Estimates, from a fitted model

Columns: ML-estimated longitudinal velocity [m/s]; ML-estimated temperature of fusion [K]; ML-estimated bulk modulus [GPa]; ML-estimated average volume per atom [Å³]
ZrSi0.7TeAs0.3 4043 1663 41.2 22.4
Ba3Fe2Si3O12 5732 1734 94 14.44
C2InN0.2O0.8 5635 1341 79 13.82
SnMgSe3 3680 1087 44.1 25.0
tetragonal Pd2N (I4/mcm) 4990 1296 194 12.14
OGa 5524 1619 95 14.67
CdCuRbS3 3575 984 33.6 24.4
cubic SMo2 (Fd-3m) 5520 1781 178 15.55